# Values estimated by a neural network for materials that may not exist

ML-HSE06 run on Al2O3 in Pbcn, No. 60, Br incorporated on the O sublattice (BrO) (remark: further charges may be stable) finished: (1+/0) thermodynamic transition level above the valence band edge = 6.63 eV